Properties predicted by machine learning for possibly hypothetical materials.

[ML-r2SCAN] Ba₃Zn₁₁ (Immm): interband ε_2 at 5 eV = 3.80
[ML-r2SCAN] SrMnIrO6 (P-31c): m*_DOS,h = 7.0 mₑ
[ML-r2SCAN] CoCrZn₂ (P4/mmm): ρλ figure of merit along the worst transport axis = 27.5 ×10⁻¹⁶ Ω m²
[ML-r2SCAN] Sn3Cu2Pd9 (Immm): absorption cross section per particle volume (C_abs/V) for a small sphere immersed in water, 400 to 700 nm = 20.9 μm²/μm³
[ML-r²SCAN+rVV10 with HSE06 band edges] AsGeSe (Pnna), Cl atom occupying a Se lattice site (remark: further charges may be stable): (0/-) level's depth below the conduction band minimum = 0.76 eV
[ML-r2SCAN] Al₅La₂PdSi₄Sr₂ (C2): ħω_p (max) = 2.76 eV
[ML-r2SCAN] Al₆AuLa₂Pt (P4mm): reflectance at 550 nm = 56.9 %
[ML-r²SCAN + spin-orbit coupling] C₁₀H₈Cl₃RhS (P1̄): linear spin-splitting coefficient of the conduction band = 0.0000 eV Å
[ML-r2SCAN] Cr₂LiO₈Sc (P4₂/mmc): m_n* parallel to the (001) plane = 1.44 mₑ
[ML-r²SCAN+rVV10] Cs₂F₆InTl (Fm3̄m): predicted direct gap E_g^dir = 5.02 eV
[ML-r2SCAN] MgRh (Pm3̄m): reflectance at 450 nm = 51.1 %
[ML-r²SCAN+rVV10] N₆Sr₃Ta₄ (P6₃/mcm): stiffness matrix element C11 = 378 GPa
[ML-r²SCAN+rVV10 with HSE06 band edges] ZnInGeP3 (Cm), Pr on In's site, in the growth that favours it most (remark: further charges may be stable): E_f(q = 0, E_F = E_VBM) = 2.25 eV
[ML-r²SCAN + spin-orbit coupling] C₁₀H₁₈N₂O₈Zn (P2₁/c): linear spin-splitting coefficient for holes = 0.0000 eV Å
[ML-r2SCAN] ordered CdTe₀.₅Se₀.₅ (I4̄2d): hole eff. mass (ab plane) = 0.64 mₑ
[ML-r2SCAN] WMnNi2 (P63/mmc): reflectance at 633 nm = 57.4 %
[ML-r2SCAN] Cu₃FeGe₄LiNi₃ (P2₁/m): magnetization M = 0.000 μ_B/atom
[ML-r2SCAN] O₅Y₂Zn₂ (P6₃/mmc): hole eff. mass (ab plane) = 1.44 mₑ
[ML-r2SCAN] Al₂STe₂ (Cmc2₁): vibrational free energy at 298 K = -17 meV/atom
[ML-r²SCAN+rVV10] STeZr (P3m1): R at the reflectance dip = 22.7 %
[ML-r2SCAN] Bi₃PdZn (P2₁/m): N(E_F) = 0.364 per eV per atom
[ML-r²SCAN+U shifted to the HSE06 gap] BiCu₂LaO₇Sr₂ (Ima2): direct absorption onset at α = 1 μm⁻¹ = 2.80 eV
[ML-r2SCAN] LaSn₂Zn (Amm2): lowest Drude plasma frequency = 2.41 eV
[ML-r²SCAN+rVV10] Ce₄S₃Te₂ (Cmce): predicted band gap with SOC = 0.02 eV